# Output of a DFT surrogate for possibly hypothetical materials (not simulated directly)

* Y$_{4}$Ga$_{16}$Ni$_{2}$Pd$_{7}$ [P6$_{3}$]: ML-DFT (r2SCAN) bulk elastic modulus 115 GPa
* Rh5Sn4 [P63/mcm]: ML-DFT-LDA bulk elastic modulus 181 GPa
* Dy2SiAs3Ru4 [P-1]: ML-DFT (r2SCAN) bulk elastic modulus 160 GPa
* RhSi3As2 [P1]: ML-r2SCAN+rVV10 bulk elastic modulus 118 GPa